Estimates, from a fitted model

# ML-estimated volume per atom [Å³]; ML-estimated shear modulus [GPa]; ML-estimated formation enthalpy per atom [eV/atom]; ML-estimated tensile modulus [GPa]; ML-estimated thermal conductivity κ [W/(m K)]
Pr$_{12}$Rh$_6$Br$_{17}$: 29.6, 13.8, -1.66, 37, 1.01
Ag2H4C2N2O5: 10.84, 8.6, -0.64, 22, 0.95
Cd$_2$BiCrO$_6$: 14.25, 29.9, -1.54, 78, 1.56
Sr$_2$GaGeN: 23.4, 33.9, -0.72, 80, 1.86
NdBe$_{13}$: 9.87, 120, -0.15, 260, 45.6
ScNi$_2$B$_2$N: 9.74, 97, -0.80, 260, 24.2
GaCuP$_2$Se$_6$: 23.0, 14.3, -0.33, 37, 2.08
K$_3$B$_3$S$_{10}$: 22.4, 8.6, -0.78, 22, 1.56
Cs$_2$Mo$_6$O$_{13}$: 14.25, 48.7, -2.07, 130, 3.55
NiH$_{20}$S$_{1.25}$Te$_{0.75}$N$_2$O$_{14}$: 9.03, 10.3, -0.93, 26, 0.92
Ag$_2$CaGe$_2$O$_6$: 14.01, 25.4, -1.73, 68, 1.53
Si$_4$Pt$_{15}$: 14.85, 71, -0.45, 200, 20.2
K$_2$MgPO$_4$F: 13.64, 34.2, -2.88, 80, 1.75
Eu4Ir2O11: 12.96, 55, -2.39, 140, 4.10
Ca2GdC2O6F3: 12.04, 38.0, -3.03, 100, 1.95
GaAgHg$_2$S$_4$: 23.2, 18.3, -0.41, 50, 0.63
CuNi$_2$H$_5$C$_5$I: 12.23, 12.6, 0.05, 33, 2.92
AlSbSeCl$_{10}$: 29.1, 4.88, -1.00, 13, 0.83
Sc$_3$Sn$_2$: 23.2, 49.8, -0.78, 130, 2.76
Ba$_3$Ga$_{10}$Cl$_2$O$_{17}$: 15.08, 41.1, -2.43, 110, 2.64
Rb$_3$V$_2$BiO$_8$: 17.93, 18.0, -2.22, 46, 1.03
Cs$_2$K$_2$La$_{10}$O$_{17}$: 18.66, 36.5, -3.30, 100, 1.36
TaSbF$_3$: 18.10, 22.5, -2.41, 58, 3.13
CrPdF$_4$: 12.77, 32.9, -2.28, 90, 3.10